These calculated values have been blurred a little, so none is exact

When Ga migration by the interstitial mechanism in GeO2 (space group P3121) (α-quartz, charge +1) is calculated with approximate r²SCAN (remark: The lowest form's or the saddle's largest moves, in the smaller cell and then in HSE06, add up to over 0.8 Å, so HSE06's value is less sure), the energy barrier for migration along [0 0 1] is 1.4 eV.
When Ca migration by the interstitial mechanism in C (space group Fd-3m) (diamond-cubic, charge +2, unpaired electrons: 2) is calculated with approximate r²SCAN (remark: In r2SCAN a form with the displaced host atom further from the guest, or the host further rearranged, lies up to 0.6 eV below the lowest compact form; If the spin changes on the way, to 0 unpaired electrons, the barrier in r2SCAN could be as low as 2.29 eV, or lower if opposite spins part; If the spin changes on the way, to 0 unpaired electrons, the barrier in HSE06 could be as low as 2.50 eV, or lower if opposite spins part), the 3D migration energy barrier E$_m$ is 2.52 eV.
When oxygen-vacancy-assisted migration of oxygen-site fluorine in hexagonal La$_2$O$_3$ (charge state +1) is calculated with approximate r²SCAN (remark: At the highest saddle the closed shell isn't the lowest electronic state; In r2SCAN a state with 2 unpaired electrons is lower at the lowest form or the saddle, and no path was calculated in it), the migration barrier within the (0 0 1) plane is 2.04 eV.
We ran approximate HSE on germanium hopping between interstitial positions in ordered crystalline ZnGaInO$_4$ (charge state +2) and found that its energy barrier for migration along [0 1 0] is 2.18 eV.
We ran approximate HSE on tantalum hopping between interstitial positions in bixbyite Y$_2$O$_3$ (charge state +2, unpaired electrons: 3) (remark: If the spin changes on the way, to 1 unpaired electrons, the barrier in r2SCAN could be as low as 2.12 eV; If the spin changes on the way, to 1 unpaired electrons, the barrier in HSE06 could be as low as 2.26 eV) and found that its 3D migration energy barrier E$_m$ is 2.36 eV.
We ran approximate r²SCAN on argon hopping between interstitial positions in orthorhombic YF$_3$ (charge state 0) (remark: In r2SCAN another form that isn't compact lies up to 0.2 eV below the one that the barrier counts from) and found that its energy barrier for migration along [0 1 0] is 0.44 eV.
We ran approximate r²SCAN on indium-vacancy-assisted migration of indium-site boron in bixbyite In$_2$O$_3$ (charge state -3) and found that its 3D migration energy barrier E$_m$ is 2.37 eV.
When Li migration by the interstitial mechanism in SiC (space group P63mc) (4H, charge +1) is calculated with approximate HSE, the migration barrier within the (0 0 1) plane is 2.07 eV.
We ran approximate HSE on hydrogen hopping between interstitial positions in bulk 2H-MoS$_2$ (charge state +1) and found that its migration barrier within the (0 0 1) plane is 0.24 eV.
When arsenic-vacancy-assisted migration of arsenic-site antimony in zinc-blende AlAs (charge state -1) is calculated with approximate HSE, the 3D migration energy barrier E$_m$ is 2.55 eV.
When hydrogen hopping between interstitial positions in hexagonal BN (charge state +1) is calculated with approximate r²SCAN, the migration barrier within the (0 0 1) plane is 1.01 eV.
When titanium-vacancy-assisted migration of titanium-site lanthanum in rutile TiO$_2$ (charge state -5) is calculated with approximate r²SCAN (remark: The guest and the vacancy have formal charges of one sign, so they may repel, and be kept together only by the definition), the 3D migration energy barrier E$_m$ is 1.79 eV.
We ran approximate r²SCAN on Ge migration by the interstitial mechanism in GaN (space group P63mc) (wurtzite, charge +2) and found that its migration barrier within the (0 0 1) plane is 0.77 eV.
When titanium-vacancy-assisted migration of titanium-site cobalt in rock-salt TiC is calculated with approximate r²SCAN (remark: The search reached its limit of time before it had tried every likely hop, so a lower path is likelier than usual; The C atoms round a vacancy of Ti can bond to each other in many ways, of which a search meets only some), the 3D migration energy barrier E$_m$ is 6.09 eV.
We ran approximate HSE on beryllium hopping between interstitial positions in wurtzite AlN (charge state +2) (remark: The lowest form's or the saddle's largest moves, in the smaller cell and then in HSE06, add up to over 0.8 Å, so HSE06's value is less sure) and found that its migration barrier within the (0 0 1) plane is 0.39 eV.
When Ta migration by the vacancy mechanism in HfO2 (space group P21/c) (monoclinic, on Hf's site, paired with a vacancy of Hf, charge -3) is calculated with approximate r²SCAN, the energy barrier for migration along [0 0 1] is 3.08 eV.
When S migration by the vacancy mechanism in ZrO2 (space group P21/c) (monoclinic, on O's site, paired with a vacancy of O, charge +2) is calculated with approximate r²SCAN, the migration barrier within the (1 0 0) plane is 2.34 eV.
When tantalum-vacancy-assisted migration of tantalum-site chromium in rock-salt TaC is calculated with approximate r²SCAN (remark: The lowest form has the vacancy as far from the guest as the definition allows, so they may repel, and be kept together only by the definition), the 3D migration energy barrier E$_m$ is 5.51 eV.
When B migration by the vacancy mechanism in GaP (space group F-43m) (zinc-blende, on Ga's site, paired with a vacancy of Ga, charge -3) is calculated with approximate HSE (remark: The lowest form's or the saddle's largest moves, in the smaller cell and then in HSE06, add up to over 0.8 Å, so HSE06's value is less sure), the 3D migration energy barrier E$_m$ is 3.36 eV.
When manganese hopping between interstitial positions in zircon-type ZrSiO$_4$ (charge state +3, unpaired electrons: 4) is calculated with approximate r²SCAN, the energy barrier for migration along [0 0 1] is 0.45 eV.
We ran approximate HSE on tungsten hopping between interstitial positions in garnet Al$_5$Y$_3$O$_{12}$ (charge state +2, unpaired electrons: 2) and found that its 3D migration energy barrier E$_m$ is 1.32 eV.
When Ti migration by the interstitial mechanism in ZnSe (space group F-43m) (zinc-blende, charge +1, unpaired electrons: 3) is calculated with approximate r²SCAN (remark: The search reached its limit of time before it had tried every likely hop, so a lower path is likelier than usual; If the spin changes on the way, to 1 unpaired electrons, the barrier in r2SCAN could be as low as 1.28 eV), the 3D migration energy barrier E$_m$ is 1.15 eV.
When palladium hopping between interstitial positions in bulk 2H-WSe$_2$ (charge state 0) is calculated with approximate r²SCAN, the migration barrier within the (0 0 1) plane is 0.81 eV.
When palladium hopping between interstitial positions in orthorhombic Si$_2$N$_2$O (charge state +1, unpaired electrons: 1) is calculated with approximate r²SCAN, the energy barrier for migration along [0 0 1] is 0.04 eV.
We ran approximate HSE on nitrogen hopping between interstitial positions in β-Ga$_2$O$_3$ (charge state +3) and found that its energy barrier for migration along [0 1 0] is 0.48 eV.
We ran approximate HSE on zinc hopping between interstitial positions in zinc-blende BAs (charge state +2) and found that its 3D migration energy barrier E$_m$ is 1.12 eV.
When sulfur hopping between interstitial positions in β-Si$_3$N$_4$ (charge state 0) is calculated with approximate r²SCAN, the energy barrier for migration along [0 0 1] is 0.88 eV.
We ran approximate r²SCAN on Ru migration by the interstitial mechanism in SnO (space group P4/nmm) (tetragonal, charge +1, unpaired electrons: 1) (remark: The search reached its limit of time before it had tried every likely hop, so a lower path is likelier than usual) and found that its migration barrier within the (0 0 1) plane is 1.21 eV.
We ran approximate r²SCAN on titanium hopping between interstitial positions in rock-salt MgO (charge state +2, unpaired electrons: 2) (remark: In r2SCAN a form with the displaced host atom further from the guest, or the host further rearranged, lies up to 0.2 eV below the lowest compact form) and found that its 3D migration energy barrier E$_m$ is 0.93 eV.
We ran approximate r²SCAN on titanium-vacancy-assisted migration of titanium-site tin in C54 TiSi$_2$ and found that its energy barrier for migration along [1 0 1] is 4.2 eV.
When molybdenum hopping between interstitial positions in zinc-blende GaAs (charge state +2, unpaired electrons: 2) is calculated with approximate r²SCAN (remark: If the spin changes on the way, to 4 unpaired electrons, the barrier in r2SCAN could be as low as 1.17 eV; If the spin changes on the way, to 4 unpaired electrons, the barrier in HSE06 could be as low as 1.20 eV), the 3D migration energy barrier E$_m$ is 1.68 eV.
When scandium-vacancy-assisted migration of scandium-site beryllium in bixbyite Sc$_2$O$_3$ (charge state -4) is calculated with approximate HSE (remark: The guest and the vacancy have formal charges of one sign, so they may repel, and be kept together only by the definition), the 3D migration energy barrier E$_m$ is 2.75 eV.